Estimates, from a fitted model

For each compound: ML-estimated heat of formation [eV/atom]; ML-estimated thermal conductivity [W/(m K)]; ML-estimated highest phonon frequency [cm^-1]; ML-estimated atomic volume [Å³ per atom]; ML-estimated Young's modulus [GPa]
NdSb5O14 = -1.90 3.89 877 12.6 156
Ba3Al2Ti3O12 = -3.41 1.84 869 13.7 154
Mg3Cu5 = -0.11 109 305 14.7 91
H2Mn = -0.12 13.4 1483 7.6 112
Fe2SiH2O5 = -1.88 3.10 2509 9.9 102
calcium cadmium arsenide Ca3Cd3As4 = -0.87 1.99 213 24 79
iron manganese antimonide Fe2MnSb3 = -0.15 5.6 254 18.8 124
O3Mn = -1.03 5.00 964 13.3 42.6
Cs2HfBr6 (cesium hafnium bromide) = -1.98 0.54 216 36 17.6
intermetallic HfFe (Pm-3m) = -0.29 60 197 15.7 242
Na2H2TeO5 = -1.47 1.79 2085 11.3 58
Te2Nb2O9 = -2.07 1.84 916 14.3 91
tantalum magnesium oxide Ta2Mg2O7 = -3.09 2.27 930 11.6 209
lutetium silicide LuSi3 = -0.38 24.0 386 16.7 153
CsAuBr4 = -0.88 0.391 256 36 12.3
YSCl = -2.52 3.23 321 26 47.9
NiRbAsF6 = -2.38 1.33 643 15.4 40.8
sodium titanium oxide Na2TiO3 = -2.68 2.85 766 13.0 89
intermetallic In7Fe3 = 0.00 4.73 222 19.5 108
Cs2SnBr0.2Cl5.8 = -1.79 0.72 315 31 13.5
BiSeCl (bismuth selenochloride) = -0.67 0.98 227 27 32.3
B0.15In0.85As = -0.19 4.31 524 25 78
gadolinium cobalt tin oxide GdCo0.47Sn0.53O2.968 = -2.78 3.16 663 12.4 183
potassium oxide K2O7 = -0.64 1.40 1225 16.6 22.9
Na3AlN2 = -0.61 4.16 673 13.7 91
niobium vanadium silicide Nb0.98V0.02Si2 = -0.54 24.3 405 14.5 360
Bi3HSe3Br4 = -0.47 0.489 869 28 25.8
aluminum barium sulfide Al2BaS4 = -1.81 1.95 525 25 53
intermetallic Cs2Zn17 = -0.10 23.8 221 19.0 81
RhH9Br2O7 = -0.76 1.70 2731 10.7 28.8
Cl6Na2Fe (Fm-3m) = -1.46 1.33 327 24 21.1
HoO3 = -2.47 2.63 972 11.8 140